Properties predicted by machine learning for possibly hypothetical materials (not simulated directly)

[ML-RPBE] Sc3GeTe2 in Immm, (001) surface: Ead of H using RPBE = 0.22 eV
[ML-DD-RSH-CAM] Sr2AlGeP in P21/m, Li at the Sr position (LiSr) (remark: further charges may be stable): (0/-) thermodynamic transition level above the valence band edge = 0.00 eV
[ML-r²SCAN+rVV10 with HSE06 band edges] MoP (0001)/CaB2P2 (0001) (P63/mmc) contact (remark: this method failed a lab check): n-type barrier height = 0.78 eV
[ML-r²SCAN+U] Sr2Mg2GaAlO7 in Ima2: average electron effective mass = 0.41 m_e